Machine-learning estimates for real and hypothetical materials

Calculations on GaAs(111)B covered by TaMoN(001) with ML-r2SCAN+rVV10 (remark: this method failed a lab check) yield a work of separation of 1.47 J/m².
With ML-r2SCAN+rVV10, we obtain for MnAl(001) covered by TiSi2(010) (Fddd) (remark: this method failed a lab check) a work of separation of 3.37 J/m².
Calculations on NbIr3(111) covered by hexagonal Co(0001) with ML-r2SCAN+rVV10 (remark: this method failed a lab check) yield a work of separation of 5.19 J/m².
Calculations on GaF3(0001) covered by Li(110) with ML-r2SCAN+rVV10 (remark: this method failed a lab check) yield a work of separation of 3.64 J/m².
With ML-r2SCAN+rVV10, we obtain for MgCN2(01-12) covered by RbAlF4(100) (remark: this method failed a lab check) a work of separation of 0.58 J/m².
Calculations on AlGaN2(010) [wurtzite (10-10)] covered by monoclinic MoO2(010) with ML-r2SCAN+rVV10 (remark: this method failed a lab check) yield a work of separation of 1.43 J/m².
With ML-r2SCAN+rVV10, we obtain for SrNiF6(10-10) covered by ThP(100) (remark: this method failed a lab check) a work of separation of 4.47 J/m².
Calculations on TiO2(101) (I4_1/amd) covered by Pt(110), lattice match 3 with ML-r2SCAN+rVV10 (remark: this method failed a lab check) yield a work of separation of 1.18 J/m².
With ML-r2SCAN+rVV10, we obtain for rhombohedral LaAlO3(11-20) covered by LaInO3(001) (remark: this method failed a lab check) a work of separation of 3.29 J/m².
With ML-r2SCAN+rVV10, we obtain for InGa3N4(010) [wurtzite (11-20)] covered by TlCl(110) (remark: this method failed a lab check) a work of separation of 0.81 J/m².
Calculations on P4/mmm FePt(101) on P-31c Ti6O(10-10) with ML-r2SCAN+rVV10 (remark: this method failed a lab check) yield a work of separation of 4.19 J/m².
With ML-r2SCAN+rVV10, we obtain for Si2N2O(010) covered by K(110), lattice match 4 (remark: this method failed a lab check) a work of separation of 1.45 J/m².
With ML-r2SCAN+rVV10, we obtain for ferroelectric orthorhombic ZrO2(110) covered by hexagonal BN(0001), lattice match 2 (remark: this method failed a lab check) a work of separation of 0.53 J/m².
Calculations on Cr5B3(101) covered by Ti2O3(01-12) with ML-r2SCAN+rVV10 (remark: this method failed a lab check) yield a work of separation of 3.25 J/m².
Calculations on YScO3(001) covered by CdAs2O6(10-11) with ML-r2SCAN+rVV10 (remark: this method failed a lab check) yield a work of separation of 2.00 J/m².
With ML-r2SCAN+rVV10, we obtain for ZnP2(001) covered by NbP(001) (remark: this method failed a lab check) a work of separation of 2.56 J/m².
With ML-r2SCAN+rVV10, we obtain for P-4m2 AlInAs2(112) [zincblende (110)] on I-42d CuGaS2(110) (remark: this method failed a lab check) a work of separation of 1.03 J/m².
With ML-r2SCAN+rVV10, we obtain for CaO(100) covered by NaCl(110) (remark: this method failed a lab check) a work of separation of 0.39 J/m².
With ML-r2SCAN+rVV10, we obtain for R-3m SrNiF6(11-20) on Fm-3m Th(111) (remark: this method failed a lab check) a work of separation of 5.34 J/m².
With ML-r2SCAN+rVV10, we obtain for BaSiN2(010) covered by TbHg(110) (remark: this method failed a lab check) a work of separation of 0.68 J/m².
Calculations on I4/mcm CuAl2(101) on Fm-3m CaF2(111) with ML-r2SCAN+rVV10 (remark: this method failed a lab check) yield a work of separation of 0.45 J/m².
With ML-r2SCAN+rVV10, we obtain for TeO2(101) covered by CoGa3(001) (remark: this method failed a lab check) a work of separation of 1.51 J/m².
With ML-r2SCAN+rVV10, we obtain for FeSe2(001) covered by GaSb(110) (remark: this method failed a lab check) a work of separation of 0.95 J/m².
Calculations on Cu2O(111) covered by In6S7(100) with ML-r2SCAN+rVV10 (remark: this method failed a lab check) yield a work of separation of 1.06 J/m².
With ML-r2SCAN+rVV10, we obtain for hexagonal MoTe2(0001) covered by BiPO4(0001) (remark: this method failed a lab check) a work of separation of 0.28 J/m².
Calculations on Sr2TiO4(001) covered by CsH(110) with ML-r2SCAN+rVV10 (remark: this method failed a lab check) yield a work of separation of 0.58 J/m².
Calculations on NaHF2(01-12) covered by FeP2(010) with ML-r2SCAN+rVV10 (remark: this method failed a lab check) yield a work of separation of 0.20 J/m².
With ML-r2SCAN+rVV10, we obtain for CdZnTe2(001) [zincblende (100)] covered by Al(111) (remark: this method failed a lab check) a work of separation of 0.59 J/m².
With ML-r2SCAN+rVV10, we obtain for AlAs(111)A covered by KLaS2(0001) (remark: this method failed a lab check) a work of separation of 0.27 J/m².
Calculations on LaOS(111) covered by Pt(100) with ML-r2SCAN+rVV10 (remark: this method failed a lab check) yield a work of separation of 1.76 J/m².
Calculations on I4/mmm TiAl3(001) on F-43m ZnS(110) with ML-r2SCAN+rVV10 (remark: this method failed a lab check) yield a work of separation of 1.62 J/m².
Calculations on CaTiO3(001) covered by tetragonal GeO2(110) with ML-r2SCAN+rVV10 (remark: this method failed a lab check) yield a work of separation of 1.73 J/m².